ML estimates.

NiLaAsO6 (P6322); ML-r2SCAN; optical permittivity ε_opt 5.32
interface between NbCr2 and SiGe(100); ML-r2SCAN; areal energy density of the interface 0.55 J m-2
HgLu2Se2S2 (P1); ML-r2SCAN+rVV10; bulk elastic modulus 54 GPa
BO_x-inserted amorphous SiO2/HfO2 at a cation dose of 3.6×10¹⁴ cm⁻²; ML-r2SCAN (remark: a learned potential made the glass; this method failed a lab check; the HfO2 is largely crystalline); gate threshold voltage shift -0.140 V
Zn5Dy (P6/mmm); ML-PBEsol; electron-phonon resistivity at 300 K 16.4 μΩ cm
GaIn2AgCs2Te6(001) surface (C2/c); ML-r2SCAN; IP 4.46 eV
Y2Ti6N9 (Immm); ML-r2SCAN; shear modulus G 154 GPa
Al6ZnGeP8(001) surface (Cm); ML-r2SCAN; IP 5.54 eV
Nb2LiB6 (P6/mmm); ML-r2SCAN+rVV10; estimated electronic band gap 0.00 eV
amorphous Sb60Ge17S19Se4; an ML model of a learned potential; ρ_mass 5.32 g/cm3
C18H15IO2S (P21); ML-r2SCAN and r2SCAN+rVV10; optical permittivity ε_opt 3.16
Sr3Ge4Si2 (C2/m); ML-r2SCAN; estimated electronic band gap 0.00 eV
Ga2Ca6GeO12 (C2/m); ML-r2SCAN (remark: without LO-TO splitting); highest-frequency Γ mode without LO–TO splitting 779 cm^-1
Au3Ge(110) surface (I4/mcm); ML-r2SCAN; meta-GGA (r2SCAN) adsorption energy for *H 0.02 eV
monoclinic Ir4Si5(001) deposited on tetragonal ZnF2(100); ML-r2SCAN+rVV10 (remark: this method failed a lab check); work of separation 1.53 J m-2
F-43m ZnSe(110) on Pm-3m RbAu(110), fit 2; ML-r2SCAN+rVV10 with HSE06 band edges; E_v(ZnSe) - E_v(RbAu) -1.21 eV
cubic AuZn(110) contact on cubic BeS(110); ML-r2SCAN+rVV10 with HSE06 band edges (remark: this method failed a lab check); electron injection barrier 1.73 eV
amorphous Ge19Sb21Se60; ML-HSE06 (remark: a learned potential made the glass); estimated E_gap (excl. tail states) 2.06 eV
BiNaRbCs (P-3m1); ML-r2SCAN; ε_∞ (r2SCAN) 7.26
Zr3NiMg4O12 (P-1); ML-r2SCAN; shear modulus G 89 GPa
CaSO4 (P3121); ML-r2SCAN (remark: without LO-TO splitting); highest-frequency Γ mode without LO–TO splitting 1193 cm^-1
Mo4Eu2O15 (P-1); ML-r2SCAN; bulk elastic modulus 54 GPa
Au6Mg5Sc (Immm); ML-r2SCAN; intraband plasma frequency 6.11 eV
rock-salt NaI(100) deposited on tetragonal Ir(100); ML-r2SCAN+rVV10 (remark: this method failed a lab check); work of separation 1.18 J m-2